Output of a DFT surrogate for known or invented materials (not calculations)

Formula, Space group, Case, Functional, Result
HfFe6Ga6, Immm, "neutral Fe vacancy, Fe-rich", ML-DFT (r2SCAN), defect formation enthalpy ΔH_f 1.46 eV
Cs3SbTe4, Pnma, temperature: 300, ML-r²SCAN+rVV10, direction-averaged phonon thermal conductivity of the isotopically pure crystal at room temperature from the Boltzmann transport equation with r2SCAN 0.240 W/(m·K)